Estimated by a model fitted to DFT

## carbon [Fd-3m, no. 227], nearest-neighbor B<sub>C</sub>–Co<sub>i</sub> pair
estimated hybrid DFT (HSE06) results
binding energy E<sub>b</sub> ((B<sub>C</sub>–Co<sub>i</sub>) (q = -1) formed from B<sub>C</sub> (q = -1) + Co<sub>i</sub> (q = 0), isolated defects minus complex): 0.29 eV

## monoclinic hafnium oxide, nearest-neighbor P<sub>Hf</sub>–Ti<sub>Hf</sub> pair
surrogate hybrid DFT (HSE06) results
binding energy E<sub>b</sub> ((P<sub>Hf</sub>–Ti<sub>Hf</sub>) (q = 0) formed from P<sub>Hf</sub> (q = +1) + Ti<sub>Hf</sub> (q = -1), isolated defects minus complex): 0.52 eV

## 4H-silicon carbide [P6<sub>3</sub>mc, no. 186], gallium replacing silicon next to vanadium replacing silicon
ML-estimated hybrid DFT (HSE06) results
binding energy E<sub>b</sub> ((Ga<sub>Si</sub>–vanadium<sub>Si</sub>) (q = -2) formed from Ga<sub>Si</sub> (q = -1) + vanadium<sub>Si</sub> (q = -1), isolated defects minus complex): -0.48 eV

## tetragonal strontium titanate, nearest-neighbor Al<sub>Ti</sub>–Cr<sub>i</sub> pair
estimated hybrid DFT (HSE06) results
binding energy E<sub>b</sub> (neutral defects, isolated defects minus complex): 3.1 eV

## cubic yttrium oxide, nearest-neighbor Cl<sub>O</sub>–Li<sub>i</sub> pair
estimated hybrid DFT (HSE06) results
binding energy E<sub>b</sub> ((Cl<sub>O</sub>–Li<sub>i</sub>) (q = -1) formed from Cl<sub>O</sub> (q = -1) + Li<sub>i</sub> (q = 0), isolated defects minus complex): 0.34 eV

## gallium nitride, nearest-neighbor Mg<sub>Ga</sub>–Cu<sub>i</sub> pair
surrogate hybrid DFT (HSE06) results
binding energy E<sub>b</sub> ((Mg<sub>Ga</sub>–Cu<sub>i</sub>) (q = 0) formed from Mg<sub>Ga</sub> (q = -1) + Cu<sub>i</sub> (q = +1), isolated defects minus complex): 0.88 eV

## ordered Hf<sub>0.5</sub>Zr<sub>0.5</sub>O<sub>2</sub> [Pc, no. 7], nearest-neighbor Sr<sub>Hf</sub>–V<sub>Zr</sub> pair, atomically ordered alloy
ML-hybrid DFT (HSE06) results
binding energy E<sub>b</sub> ((Sr<sub>Hf</sub>–V<sub>Zr</sub>) (q = -4) formed from Sr<sub>Hf</sub> (q = -2) + V<sub>Zr</sub> (q = -2), isolated defects minus complex): 0.48 eV

## silicon, nearest-neighbor Co<sub>i</sub>–H<sub>i</sub> pair
surrogate hybrid DFT (HSE06) results
binding energy E<sub>b</sub> ((Co<sub>i</sub>–H<sub>i</sub>) (q = 0) formed from Co<sub>i</sub> (q = +1) + H<sub>i</sub> (q = -1), isolated defects minus complex): 1.27 eV

## zinc oxide, nearest-neighbor Nb<sub>Zn</sub>–F<sub>i</sub> pair
ML-hybrid DFT (HSE06) results
binding energy E<sub>b</sub> (E<sub>F</sub> at the CBM, isolated defects minus complex): 0.84 eV

## 2H-MoS2 [P63/mmc], Be on Mo's site next to S on Mo's site
surrogate hybrid DFT (HSE06) results
binding energy E<sub>b</sub> ((Be<sub>Mo</sub>–S<sub>Mo</sub>) (q = 0) formed from Be<sub>Mo</sub> (q = 0) + S<sub>Mo</sub> (q = 0), isolated defects minus complex): 0.92 eV